Estimated by a model fitted to DFT

* film of Yb (100) on Th (100): ML-predicted r2SCAN+rVV10 work of separation 1.61 J/m²
* Ru (0001)/HfO2 (100) (polar orthorhombic hafnia structure) interface: ML-predicted r2SCAN+rVV10 (remark: this method failed a lab check: a work of adhesion's change between two substrates) work of separation 1.55 J/m²
* R-3m Pt3Te4(0001) on Fm-3m Na2Se(111): ML-predicted r2SCAN+rVV10 (remark: this method failed a lab check: work of separation) work of separation 0.28 J/m²
* film of Ti3AlC (100) on Pd (100): ML-predicted r2SCAN+rVV10 work of separation 4.6 J/m²
* Fm-3m Au(100) on Pm-3m LaZn(110): ML-predicted r2SCAN+rVV10 work of separation 2.88 J/m²
* P6/mmm SrAg5(11-21) on Pcca BiGaO3(010): ML-predicted r2SCAN+rVV10 (remark: this method failed a lab check: work of separation) work of separation 1.13 J/m²
* film of YGe3 (021) on CdF2 (110): ML-predicted r2SCAN+rVV10 (remark: this method failed a lab check: work of separation) work of separation 0.91 J/m²
* Rh (001)/Y2Si2O7 (111) (thortveitite type) interface: ML-predicted r2SCAN+rVV10 (remark: this method failed a lab check: a work of adhesion's change between two substrates) work of separation 1.11 J/m²
* film of Ta2C (10-10) on Sr2NBr (0001): ML-predicted r2SCAN+rVV10 (remark: this method failed a lab check: work of separation) work of separation 0.96 J/m²
* film of Ti2GaN (0001) on ZnSb (010): ML-predicted r2SCAN+rVV10 (remark: this method failed a lab check: work of separation) work of separation 2.87 J/m²
* film of Ru (0001) on HfTe5 (010): ML-predicted r2SCAN+rVV10 work of separation 1.31 J/m²
* Pbam Y4C5(010) on P-1 CaGe2O5(010): ML-predicted r2SCAN+rVV10 (remark: this method failed a lab check: work of separation) work of separation 1.62 J/m²
* film of Y2C3 (100) on SrCN2 (01-12): ML-predicted r2SCAN+rVV10 (remark: this method failed a lab check: work of separation) work of separation 0.95 J/m²
* film of monoclinic HfO2 (11-1) on AgCd2GaS4 (100): ML-predicted r2SCAN+rVV10 work of separation 0.88 J/m²
* film of InP (111)B on MgPdF6 (0001): ML-predicted r2SCAN+rVV10 work of separation 1.26 J/m²
* film of NdGa2 (0001) on Tb (10-10): ML-predicted r2SCAN+rVV10 work of separation 2.83 J/m²